Estimates for ideal, clean interfaces

ML-predicted r2SCAN+rVV10 gives Pm-3m HoHg(100) on R-3c Cr2O3(01-12) (remark: this method failed a lab check: work of separation) a work of separation W$_{sep}$ of 3.2 J/m^2.

ML-predicted r2SCAN+rVV10 predicts that Pa-3 PdAs2(111) on F-43m InAs(111)A (remark: this method failed a lab check: work of separation) has a work of separation W$_{sep}$ of 1.6 J/m^2.